Approximate values from a learned model for possibly hypothetical materials (not calculations).

ML-hybrid DFT (HSE06) gives amorphous Si0.51Y0.4Al0.09O1.388N0.245 (remark: a learned potential made the glass) a predicted Eg including tail states of 4.80 eV. ML-r²SCAN+D3 gives amorphous Sb28Ga23S49 (remark: a learned potential made the glass) a predicted gap without tail states of 1.56 eV. ML-DFT (r2SCAN) predicts that amorphous Si0.97Sc0.03O1.756N0.153 (remark: a learned potential made the glass) has a predicted Eg including tail states of 4.11 eV. ML-hybrid DFT (HSE06) gives amorphous 31.6Y2O3-55.3SiO2-13.2TiO2 (mol%) (remark: a learned potential made the glass) a predicted Eg including tail states of 4.79 eV.